Estimates, from a fitted model

For each compound: ML-estimated elastic constant c33 [gigapascals]; ML-estimated atomic volume Ω [Å³ per atom]; ML-estimated formation enthalpy [eV/atom]; ML-estimated shear modulus [GPa]
MnGa1.95B0.02, 200, 15.67, -0.19, 60
Hg3Sc2O6, 240, 14.36, -2.0, 31.5
Ca2Au, 54, 29.9, -0.60, 13.5
Dy2Ni1.7Ge0.08In, 120, 20.5, -0.55, 37.9
CaY2, 48, 36.7, -0.02, 15.9
trigonal GaVO4 (P3_121), 100, 13.74, -2.3, 24.8
Al0.837Fe0.093B2, 340, 8.44, -0.14, 128
rhombohedral Ga8Ni5 (R3m), 290, 13.83, -0.42, 69
Ta5Ge3, 340, 16.50, -0.40, 102
GdNi2CO2 (I4/mmm), 240, 11.81, -1.5, 63
CrRh2, 370, 13.45, -0.09, 129
EuFSe, 100, 19.62, -3.0, 32.7
NiPd4Al8, 260, 15.30, -0.74, 68
KRbMoO4, 42, 19.24, -2.2, 11.8
Ca4Hf2TeO9, 220, 13.74, -3.2, 61
Mg0.0436Zn0.0004Hf0.044Al0.912N, 340, 10.77, -1.6, 112